Estimated by a model fitted to DFT

surrogate HSE06 gives interstitial F next to interstitial N in monoclinic HfO2 (space group P21/c) an association energy ((F$_{\mathrm{i}}$-N$_{\mathrm{i}}$)$^{•}$ formed from F$_{\mathrm{i}}$′ + N$_{\mathrm{i}}^{••}$, isolated defects minus complex) of 1.26 eV. ML-estimated HSE06 predicts that Sr on Al's site next to Y on Al's site in wurtzite AlN (space group P63mc) has an association energy ((Sr$_{\mathrm{Al}}$-Y$_{\mathrm{Al}}$)′ formed from Sr$_{\mathrm{Al}}$′ + Y$_{\mathrm{Al}}^{×}$, isolated defects minus complex) of -0.04 eV. ML-HSE06 gives Al$_{\mathrm{Hf}}$–Fe$_{\mathrm{i}}$ in hafnon (hafnium silicate) an association energy (E$_{F}$ at the VBM, isolated defects minus complex) of 1.69 eV. ML-HSE06 predicts that Be$_{\mathrm{i}}$–Be$_{\mathrm{i}}$ in 2H-molybdenum disulphide has an association energy (E$_{F}$ at the CBM, isolated defects minus complex) of 0.16 eV. ML-HSE06 predicts that Te$_{\mathrm{Ge}}$–Mn$_{\mathrm{i}}$ in diamond-cubic germanium (space group Fd-3m) has an association energy ((Te$_{\mathrm{Ge}}$-Mn$_{\mathrm{i}}$)$^{•}$ formed from Te$_{\mathrm{Ge}}^{••}$ + Mn$_{\mathrm{i}}^{×}$ + e⁻, isolated defects minus complex) of 0.48 eV. surrogate HSE06 predicts that Cl$_{\mathrm{C}}$–Pt$_{\mathrm{C}}$ in 4H-silicon carbide (space group P6$_{3}$mc) has an association energy ((Cl$_{\mathrm{C}}$-Pt$_{\mathrm{C}}$)$^{×}$ formed from Cl$_{\mathrm{C}}^{•}$ + Pt$_{\mathrm{C}}$′, isolated defects minus complex) of 1.62 eV. ML-predicted HSE06 gives Nb$_{\mathrm{Ca}}$–Y$_{\mathrm{Ca}}$ in fluorite calcium fluoride an association energy ((Nb$_{\mathrm{Ca}}$-Y$_{\mathrm{Ca}}$)$^{••}$ formed from Nb$_{\mathrm{Ca}}^{•}$ + Y$_{\mathrm{Ca}}^{•}$, isolated defects minus complex) of -0.19 eV. surrogate HSE06 gives K on Ga's site next to S on N's site in wurtzite GaN (space group P63mc) an association energy ((K$_{\mathrm{Ga}}$-S$_{\mathrm{N}}$)$^{×}$ formed from K$_{\mathrm{Ga}}$′ + S$_{\mathrm{N}}^{•}$, isolated defects minus complex) of 0.84 eV. ML-estimated HSE06 predicts that Li$_{\mathrm{Si}}$–Sn$_{\mathrm{Si}}$ in alpha-quartz silica (space group P3$_{2}$21) has an association energy ((Li$_{\mathrm{Si}}$-Sn$_{\mathrm{Si}}$)′′′ formed from Li$_{\mathrm{Si}}$′′′ + Sn$_{\mathrm{Si}}^{×}$, isolated defects minus complex) of 0.39 eV. ML-HSE06 gives N on O's site next to interstitial Li in α-Al2O3 (space group R-3c) an association energy (neutral pair from neutral constituents, isolated defects minus complex) of 5.9 eV. ML-estimated HSE06 gives S$_{\mathrm{Si}}$–Cr$_{\mathrm{i}}$ in silicon-I an association energy ((S$_{\mathrm{Si}}$-Cr$_{\mathrm{i}}$)$^{•}$ formed from S$_{\mathrm{Si}}^{×}$ + Cr$_{\mathrm{i}}^{•}$, isolated defects minus complex) of 1.23 eV. ML-estimated HSE06 gives V$_{\mathrm{Ge}}$–Be$_{\mathrm{i}}$ in alpha-quartz germania (space group P3$_{1}$21) an association energy (Fermi level at the host's own trapped hole's level, isolated defects minus complex) of 1.21 eV.